Machine-learning estimates, not calculations

Compound  Space group  System  Method  Remark  Result
hexagonal lanthanum oxide  -  K(i)–K(i) complex  ML-DFT-HSE06  shallow levels aren't counted  (0/2+) transition level above the valence band 4.97 eV
CuAu-I ordered In0.5Ga0.5As  -  Al(In)–Si(In) complex, compositionally ordered alloy  ML-DFT-HSE06  -  pair binding energy (energy cost of separating the pair) for Al(In)[0] + Si(In)[1+] ⇌ (Al(In)-Si(In))[1+] -0.08 eV
ordered Hf0.5Zr0.5O2  Pc, No. 7  Y(Hf)–Zn(Hf) complex, compositionally ordered alloy  ML-DFT-HSE06  shallow levels aren't counted  (0/1+) donor level above the valence band 0.65 eV
cubic Y2O3  Ia-3  Lu on Y's site next to interstitial Y  surrogate DFT-HSE06  shallow levels aren't counted  (0/1+) donor level above the valence band 5.06 eV
zinc-blende GaAs  F-43m  Fe on Ga's site next to interstitial Li  ML-estimated DFT-HSE06  shallow levels aren't counted  (0/1+) donor level above the valence band 0.13 eV
monoclinic hafnium oxide  -  B(Hf)–F(O) complex  ML-predicted DFT-HSE06  shallow levels aren't counted  (0/1+) donor level above the valence band 0.71 eV
monoclinic gallium oxide  -  K(i)–N(i) complex  ML-predicted DFT-HSE06  -  pair binding energy (energy cost of separating the pair) for K(i)[1+] + N(i)[1-] ⇌ (K(i)-N(i))[0] 0.95 eV
alpha-alumina  -  S(O)–Ta(Al) complex  ML-estimated DFT-HSE06  shallow levels aren't counted  (1+/2+) double donor level above the valence band 4.62 eV
bulk 2H-molybdenum disulfide  P63/mmc, No. 194  migration of the nickel interstitial, 2+ charge state  ML-DFT-r2SCAN  -  migration barrier 1.02 eV
4H-silicon carbide  -  Ag(C)–B(Si) complex  surrogate DFT-HSE06  -  pair binding energy (energy cost of separating the pair) for Ag(C)[2+] + B(Si)[1-] ⇌ (Ag(C)-B(Si))[1+] 2.84 eV
ZnSe  F-43m  Lu migration by the vacancy mechanism, zinc-blende, on Zn's site, paired with a vacancy of Zn, charge -1  estimated DFT-HSE06  -  migration barrier 1.62 eV
ZrSiO4  I41/amd  I on O's site next to P on Si's site  estimated DFT-HSE06  shallow levels aren't counted  (2-/0) transition level above the valence band 5.68 eV